compound	symmetry	method	remark	result
amorphous SiO2/HfO2 with an oxide layer of 75% Sc and 25% Cs	-	ML-r²SCAN	a learned potential made the glass; this method failed a lab check; the HfO2 is largely crystalline	Vth shift -0.63 V
Sn0.6In0.2Al0.2O1.8 glass	-	ML-r²SCAN with HSE06's shift	a learned potential made the glass; this method failed a lab check	estimated Tauc band gap 2.5 eV
ZrH contact on O-terminated diamond (001)	-	ML-r²SCAN with HSE06 band edges	this method failed a lab check	Schottky barrier Φn 3.5 eV
amorphous As57Se43	-	ML-r²SCAN+rVV10	a learned potential made the glass	Young's modulus E 17 GPa
TlMgGaF6	Imma	ML-r²SCAN	-	formation energy from the elements -3.0 eV atom⁻¹
Hf5N2 (10-17) surface	R-3m	ML-r²SCAN	-	surface energy σ 1.9 J/m^2
Al(111) on B-ended AlB2(10−14) (aluminium diboride structure)	-	ML-r²SCAN+rVV10	this method failed a lab check	ideal work of separation 2.0 J/m^2
Al8Ga24O47Te	P1	ML-HSE	-	estimated bandgap 2.8 eV